# Estimates from a network trained on simulations for known or invented materials (not calculations)

According to ML-r2SCAN, a dilute Sn dopant in fcc rhodium has a heat of solution ΔH_sol from the pure element of -0.70 eV.